Machine-learning estimates, not calculations

[ML-r2SCAN+rVV10] Hf(0001)/C40-structured NbSi2(0001) (remark: this method has passed no lab check, and failed one on pairs that react): reversible work per unit area to separate the interface into two free surfaces = 4.3 J/m^2
[ML-r2SCAN+rVV10] VB(001) grown on CsH(100) (remark: this method failed a lab check: work of separation): work per unit area to separate the interface into two free surfaces = 0.8 J/m^2
[ML-r2SCAN+rVV10] Rh(111) grown on CoSi(111): work per unit area to separate the interface into two free surfaces = 4.4 J/m^2
[ML-r2SCAN+rVV10] ZrTe2(0001) grown on BaCO3(100) (remark: this method failed a lab check: work of separation): work per unit area to separate the interface into two free surfaces = 0.3 J/m^2